Calculated results with some random noise added

According to approximate r2SCAN, interstitial sulfur diffusion in orthorhombic Si$_{2}$N$_{2}$O (q=0) has an E$_{m}$ along [0 0 1] of 0.47 eV.
At the approximate HSE06 level, interstitial antimony diffusion in ordered ferroelectric HfZrO$_{4}$ (q=-1) (remark: In r2SCAN a form with the displaced host atom further from the guest, or the host further rearranged, lies up to 0.4 eV below the lowest compact form) shows an E$_{m}$ along [0 0 1] of 0.87 eV.